Wherever a method is named below, the value is a machine-learned estimate of what it would give, not a calculation or measurement. Some random noise has been added.

In the ML-DFT-HSE06 description of a vanadium interstitial defect adjacent to Al-site Ca in alpha-Al2O3 (R-3c), the binding energy (positive if they attract) (between neutral defects) is about 6.68 eV.
Here the capture energy (drop in energy on adding one neutral interstitial to the neutral cluster) for the Ru interstitial held at a vacancy with two Al on neighbouring lattice sites in Ge is given by ML-DFT-HSE06 as about 3.3 eV.
ML-DFT-HSE06 predicts the Eb for neutral defects (> 0 is attractive) for interstitial Ni next to interstitial Pt in diamond-cubic Ge (Fd-3m) to be 0.7 eV.
Using ML-DFT-HSE06, we find that the incremental interstitial binding energy for the Na_i defect attached to a vacancy with three In on neighbouring lattice sites in α-Ge (remark: all defects neutral) is about 0.7 eV.
The table lists the ML-DFT-HSE06 pairing energy for neutral pair from neutral constituents (energy released on pairing) for a nitrogen substitutional on silicon paired with the tantalum interstitial in zinc-blende Si$_{0.5}$Ge$_{0.5}$ (ordered alloy) as 2.6 eV.
With ML-DFT-HSE06, the association energy for neutral defects (positive means attraction) for the Nb-Mo pair (Nb(W)–Mo(i)) in 2H-tungsten(IV) selenide (P6_3/mmc, #194) is about 2.05 eV.
